Approximate values from a learned model for possibly hypothetical materials (not simulated directly):

At the ML-r2SCAN+rVV10 level, Mg(BrO3)2·2H2O (P21/c) (remark: without LO-TO splitting) shows an ω_max(Γ) of 3671 cm⁻¹. At the ML-r2SCAN meta-GGA level, hexagonal Pt-Zn-Sc compound PtZnSc (P6₃/mmc, hexagonal) (remark: without LO-TO splitting) shows an ω_max(Γ) of 252 cm⁻¹. At the ML-r2SCAN meta-GGA level, orthorhombic palladium arsenide (Pd₃As) (Cmcm, orthorhombic) (remark: without LO-TO splitting) shows an ω_max(Γ) of 241 cm⁻¹. At the ML-r2SCAN meta-GGA level, monoclinic manganese iron selenide (MnFe₃Se₄) (Cm, monoclinic) (remark: without LO-TO splitting) shows an ω_max(Γ) of 258 cm⁻¹. According to ML-r2SCAN+rVV10, orthorhombic manganese titanium telluride (Mn₂TiTe₄) (Cmmm, orthorhombic) (remark: without LO-TO splitting) has an ω_max(Γ) of 221 cm⁻¹. At the ML-r2SCAN+U level, triclinic calcium vanadium molybdenum oxide (Ca₇VMo₈O₃₂) (P1, triclinic) (remark: without LO-TO splitting) shows an ω_max(Γ) of 925 cm⁻¹. According to ML-r2SCAN+rVV10, tetragonal cesium indium sulfide (CsInS₂) (I4/mcm, tetragonal) (remark: without LO-TO splitting) has an ω_max(Γ) of 334 cm⁻¹. According to ML-r2SCAN meta-GGA, tetragonal gallium palladium oxide (Ga₂PdO₄) (P4/ncc, tetragonal) (remark: without LO-TO splitting) has an ω_max(Γ) of 730 cm⁻¹. According to ML-r2SCAN meta-GGA, triclinic C₁₆H₁₉IO₃S (P-1, triclinic) (remark: without LO-TO splitting) has an ω_max(Γ) of 3154 cm⁻¹. At the ML-r2SCAN+rVV10 level, C12H22F3OP (Cc) (remark: without LO-TO splitting) shows an ω_max(Γ) of 3172 cm⁻¹. According to ML-r2SCAN+rVV10, CdGe2H8C2N8Cl2 (P-1) (remark: without LO-TO splitting) has an ω_max(Γ) of 3675 cm⁻¹. At the ML-r2SCAN meta-GGA level, monoclinic strontium aluminum oxide (SrAl₂O₄) (P2₁/c, monoclinic) (remark: without LO-TO splitting) shows an ω_max(Γ) of 911 cm⁻¹. According to ML-r2SCAN+rVV10, monoclinic As₂CdI₄Mg₄ (P2₁, monoclinic) (remark: without LO-TO splitting) has an ω_max(Γ) of 342 cm⁻¹. At the ML-PBEsol+U level, triclinic BaCoO₈P₂Sr (P-1, triclinic) (remark: without LO-TO splitting) shows an ω_max(Γ) of 1120 cm⁻¹. At the ML-r2SCANh level, cubic bismuth hafnium oxide (Bi₁₂HfO₂₀) (I23, cubic) (remark: without LO-TO splitting) shows an ω_max(Γ) of 704 cm⁻¹. According to ML-r2SCAN meta-GGA, hexagonal Zr-Pt compound ZrPt₃ (P6₃/mmc, hexagonal) (remark: without LO-TO splitting) has an ω_max(Γ) of 199 cm⁻¹. According to ML-r2SCAN meta-GGA, V4Mo3Pd (P4/mmm) (remark: without LO-TO splitting) has an ω_max(Γ) of 325 cm⁻¹. At the ML-r2SCAN meta-GGA level, orthorhombic Cd₁₀Co₂₁Na₆Pt₃Si₂₄ (Imm2, orthorhombic) (remark: without LO-TO splitting) shows an ω_max(Γ) of 491 cm⁻¹. At the ML-r2SCAN+rVV10 level, tetragonal Pt₃S₂Se (P4₂/mmc, tetragonal) (remark: without LO-TO splitting) shows an ω_max(Γ) of 462 cm⁻¹. At the ML-r2SCAN+rVV10 level, monoclinic magnesium calcium sulfide (Mg₂CaS₃) (Cc, monoclinic) (remark: without LO-TO splitting) shows an ω_max(Γ) of 366 cm⁻¹. According to ML-r2SCAN meta-GGA, orthorhombic Ca₃S₇Si₂ (Ima2, orthorhombic) (remark: without LO-TO splitting) has an ω_max(Γ) of 600 cm⁻¹. According to ML-r2SCAN meta-GGA, orthorhombic Fe₅Ge₃Ni₂Pt₁₆Y₂ (Fmmm, orthorhombic) (remark: without LO-TO splitting) has an ω_max(Γ) of 298 cm⁻¹. At the ML-r2SCAN+U level, rhombohedral strontium magnesium manganese oxide (Sr₃MgMnO₆) (R-3c, rhombohedral) (remark: without LO-TO splitting) shows an ω_max(Γ) of 627 cm⁻¹. According to ML-r2SCAN meta-GGA, orthorhombic AlAuCa₃O₁₄V₂W (P222, orthorhombic) (remark: without LO-TO splitting) has an ω_max(Γ) of 997 cm⁻¹. According to ML-r2SCAN+U, triclinic C₂₂H₁₄N₄O₄ (P-1, triclinic) (remark: without LO-TO splitting) has an ω_max(Γ) of 3191 cm⁻¹. At the ML-r2SCAN meta-GGA level, tetragonal sodium magnesium phosphide (NaMgP) (P4/nmm, tetragonal) (remark: without LO-TO splitting) shows an ω_max(Γ) of 364 cm⁻¹. According to ML-r2SCAN meta-GGA, orthorhombic copper silicide (Cu₃Si) (Pmmn, orthorhombic) (remark: without LO-TO splitting) has an ω_max(Γ) of 312 cm⁻¹. At the ML-r2SCAN+U level, tetragonal Mo₂O₁₂SeW (P-42m, tetragonal) (remark: without LO-TO splitting) shows an ω_max(Γ) of 1032 cm⁻¹. According to ML-PBEsol+U, trigonal calcium platinum selenide (CaPt₂Se₆) (P-31m, trigonal) (remark: without LO-TO splitting) has an ω_max(Γ) of 239 cm⁻¹. At the ML-r2SCAN meta-GGA level, orthorhombic bismuth vanadium oxide (Bi₂₄V₂O₄₁) (P222, orthorhombic) (remark: without LO-TO splitting) shows an ω_max(Γ) of 808 cm⁻¹. At the ML-r2SCAN+rVV10 level, monoclinic calcium bismuth phosphide (Ca₃BiP) (P2₁/c, monoclinic) (remark: without LO-TO splitting) shows an ω_max(Γ) of 309 cm⁻¹. At the ML-r2SCAN+U level, monoclinic F₄₃Ge₃ScV₇ (Cc, monoclinic) (remark: without LO-TO splitting) shows an ω_max(Γ) of 815 cm⁻¹.